Estimates from a network trained on simulations for known or invented materials

We ran ML-r2SCAN+rVV10 on amorphous N52Mg48 oxide (remark: a learned potential made the glass) and found that its Young's modulus is 64 GPa.

When amorphous Hf0.73Zr0.27O1.43N0.38 is calculated with ML-r2SCAN+rVV10 (remark: a learned potential made the glass), the Young's modulus is 155 GPa.

We ran ML-r2SCAN+rVV10 on amorphous Ti92Si8 oxide (remark: a learned potential made the glass) and found that its Young's modulus is 117 GPa.

When amorphous Zn70Ga21Sn9 oxide is calculated with ML-r2SCAN+rVV10 (remark: a learned potential made the glass), the Young's modulus is 99 GPa.

We ran ML-r2SCAN+rVV10 on amorphous Si71Ta19Ca10 oxide (remark: a learned potential made the glass) and found that its Young's modulus is 65 GPa.

When amorphous (SnO2)0.79(GeO2)0.21 is calculated with ML-r2SCAN+rVV10 (remark: a learned potential made the glass), the Young's modulus is 113 GPa.

When amorphous (In2O3)0.47(Al2O3)0.27(Ga2O3)0.26 is calculated with ML-r2SCAN+rVV10 (remark: a learned potential made the glass), the Young's modulus is 116 GPa.

When amorphous Ge4As25Se71 (at.%) is calculated with ML-r2SCAN+rVV10 (remark: a learned potential made the glass), the Young's modulus is 13.6 GPa.

When CaO–SiO2–SrO glass (41 mol% CaO, 39 mol% SiO2, 20 mol% SrO) is calculated with ML-r2SCAN+rVV10 (remark: a learned potential made the glass), the Young's modulus is 69 GPa.

When amorphous Si29S44Te27 is calculated with ML-r2SCAN+rVV10 (remark: a learned potential made the glass), the Young's modulus is 13.0 GPa.

We ran ML-r²SCAN on amorphous Co32Fe27Y23B18 (at.%) (remark: a learned potential made the glass; the modulus is about 15% above a fully relaxed glass's) and found that its Young's modulus is 97 GPa.

We ran ML-r2SCAN+rVV10 on amorphous (Sc2O3)0.418(HfO2)0.582 (remark: a learned potential made the glass) and found that its Young's modulus is 143 GPa.

We ran ML-r2SCAN+rVV10 on amorphous P11Ta19Sb11Se59 (remark: a learned potential made the glass) and found that its Young's modulus is 28.7 GPa.

When amorphous (TiO2)0.793(La2O3)0.087(BaO)0.12 is calculated with ML-r2SCAN+rVV10 (remark: a learned potential made the glass), the Young's modulus is 98 GPa.

When amorphous Si0.71Al0.29O1.046N0.539 is calculated with ML-r2SCAN+rVV10 (remark: a learned potential made the glass), the Young's modulus is 143 GPa.

When amorphous Ga47Zn35In18 oxide is calculated with ML-r2SCAN+rVV10 (remark: a learned potential made the glass), the Young's modulus is 103 GPa.

We ran ML-r2SCAN+rVV10 on amorphous (TiO2)0.889(Ta2O5)0.111 (remark: a learned potential made the glass) and found that its Young's modulus is 115 GPa.

When amorphous Ti0.93Al0.07O0.486N0.986 is calculated with ML-r2SCAN+rVV10 (remark: a learned potential made the glass), the Young's modulus is 169 GPa.

When amorphous B66N17H17 at 2.378 g/cm³ is calculated with ML-r2SCAN+rVV10 (remark: a learned potential made the glass), the Young's modulus is 324 GPa.

We ran ML-r2SCAN+rVV10 on amorphous (SnO2)0.588(In2O3)0.13(ZrO2)0.203(GeO2)0.079 (remark: a learned potential made the glass) and found that its Young's modulus is 122 GPa.

When amorphous (ZnO)0.63(WO3)0.19(SiO2)0.18 is calculated with ML-r2SCAN+rVV10 (remark: a learned potential made the glass), the Young's modulus is 68 GPa.

When amorphous Ge12Si24Te64 (at.%) is calculated with ML-r2SCAN+rVV10 (remark: a learned potential made the glass), the Young's modulus is 18.5 GPa.

We ran ML-r2SCAN+rVV10 on amorphous C93Si7 at 3.483 g/cm³ (remark: a learned potential made the glass) and found that its Young's modulus is 694 GPa.

When amorphous (Ta2O5)0.515(ZnO)0.288(SiO2)0.197 is calculated with ML-r2SCAN+rVV10 (remark: a learned potential made the glass), the Young's modulus is 89 GPa.